# Estimates from a network trained on simulations for materials that may not exist (not simulated directly)

interface between Co (0001) and rhombohedral oxyfluoride-structured YOF (0001)
functional: ML-r2SCAN+rVV10 with HSE06 band edges
Schottky barrier height for electrons: 3.1 eV

Ta(110) on SrO(001) (rock salt structure)
functional: ML-r2SCAN+rVV10 with HSE06 band edges
Schottky barrier height for electrons: 0.6 eV

interface between Au (111) and rock salt-structured BaO (110)
functional: ML-r2SCAN+rVV10 with HSE06 band edges
Schottky barrier height for electrons: 1.8 eV

interface between AgMg (110) and rock salt-structured BaO (001)
functional: ML-r2SCAN+rVV10 with HSE06 band edges
Schottky barrier height for electrons: 1.0 eV

interface between TiN (001) and fluorite-structured SrF2 (111)
functional: ML-r2SCAN+rVV10 with HSE06 band edges
Schottky barrier height for electrons: 1.8 eV

Na(110) on CaO(001) (rock salt structure)
functional: ML-r2SCAN+rVV10 with HSE06 band edges
Schottky barrier height for electrons: 1.9 eV

interface between TiAl (101) and HfO2 (001) (baddeleyite type)
functional: ML-r2SCAN+rVV10 with HSE06 band edges
Schottky barrier height for electrons: 1.3 eV

interface between TiAl (101) and monoclinic tungsten trioxide-structured WO3 (−101)
functional: ML-r2SCAN+rVV10 with HSE06 band edges
Schottky barrier height for electrons: -0.1 eV

interface between Ta (110) and scheelite-structured BaWO4 (101)
functional: ML-r2SCAN+rVV10 with HSE06 band edges
Schottky barrier height for electrons: 1.3 eV

interface between Os (0001) and bismite-structured Bi2O3 (010)
functional: ML-r2SCAN+rVV10 with HSE06 band edges
Schottky barrier height for electrons: 1.3 eV

interface between Ba (110) and rhombohedral perovskite-structured LaAlO3 (10−14)
functional: ML-r2SCAN+rVV10 with HSE06 band edges
Schottky barrier height for electrons: 0.6 eV

CuAu(101) on YAlO3(001) (orthorhombic perovskite structure)
functional: ML-r2SCAN+rVV10 with HSE06 band edges
Schottky barrier height for electrons: 3.8 eV

interface between Ti (0001) and Ca-terminated orthorhombic perovskite-structured CaZrO3 (010)
functional: ML-r2SCAN+rVV10 with HSE06 band edges
Schottky barrier height for electrons: 0.8 eV

Re(0001) on KCl(001) (rock salt structure)
functional: ML-r2SCAN+rVV10 with HSE06 band edges
Schottky barrier height for electrons: 2.8 eV

interface between Pt (111) and fluorite-structured ThO2 (110)
functional: ML-r2SCAN+rVV10 with HSE06 band edges
Schottky barrier height for electrons: 4.0 eV

interface between Pt3Sn (111) and X2 oxyorthosilicate-structured Y2SiO5 (001)
functional: ML-r2SCAN+rVV10 with HSE06 band edges
Schottky barrier height for electrons: 3.9 eV

Tl(0001) on LaPO4(010) (monazite structure)
functional: ML-r2SCAN+rVV10 with HSE06 band edges
Schottky barrier height for electrons: 3.1 eV

AgMg(110) on BaO-ended BaSnO3(001) (cubic perovskite structure)
functional: ML-r2SCAN+rVV10 with HSE06 band edges
Schottky barrier height for electrons: -0.4 eV

interface between Na (110) and rock salt-structured MgO (001)
functional: ML-r2SCAN+rVV10 with HSE06 band edges
Schottky barrier height for electrons: 2.5 eV

interface between Ni (111) and C (001) (diamond type)
functional: ML-r2SCAN+rVV10 with HSE06 band edges
Schottky barrier height for electrons: 4.4 eV

interface between Pt3Sn (111) and calcite-structured MgCO3 (10−14)
functional: ML-r2SCAN+rVV10 with HSE06 band edges
Schottky barrier height for electrons: 3.3 eV

interface between TiAl (101) and BaO-terminated cubic perovskite-structured BaSnO3 (001)
functional: ML-r2SCAN+rVV10 with HSE06 band edges
Schottky barrier height for electrons: -0.7 eV

interface between Ca (001) and calcite-structured CaCO3 (10−14)
functional: ML-r2SCAN+rVV10 with HSE06 band edges
Schottky barrier height for electrons: 1.6 eV

interface between Ni (111) and orthorhombic perovskite-structured NaTaO3 (010)
functional: ML-r2SCAN+rVV10 with HSE06 band edges
Schottky barrier height for electrons: 0.5 eV

interface between Bi (0001) and ilmenite-structured ZnTiO3 (0001)
functional: ML-r2SCAN+rVV10 with HSE06 band edges
Schottky barrier height for electrons: 2.3 eV

Sn(100) on Si3N4(0001) (β-silicon nitride structure)
functional: ML-r2SCAN+rVV10 with HSE06 band edges
Schottky barrier height for electrons: 3.8 eV

interface between Tl (0001) and rock salt-structured CaO (110)
functional: ML-r2SCAN+rVV10 with HSE06 band edges
Schottky barrier height for electrons: 2.0 eV

interface between Nb (110) and orthorhombic perovskite-structured YAlO3 (010)
functional: ML-r2SCAN+rVV10 with HSE06 band edges
Schottky barrier height for electrons: 3.4 eV

Ir(001) on GaN(10−10) (wurtzite structure)
functional: ML-r2SCAN+rVV10 with HSE06 band edges
Schottky barrier height for electrons: 1.7 eV

interface between Au (001) and molybdite-structured MoO3 (100)
functional: ML-r2SCAN+rVV10 with HSE06 band edges
Schottky barrier height for electrons: 0.4 eV

Sn(100) on PbO(001) (litharge structure)
functional: ML-r2SCAN+rVV10 with HSE06 band edges
Schottky barrier height for electrons: 1.0 eV

interface between Cr (110) and litharge-structured PbO (001)
functional: ML-r2SCAN+rVV10 with HSE06 band edges
Schottky barrier height for electrons: 0.5 eV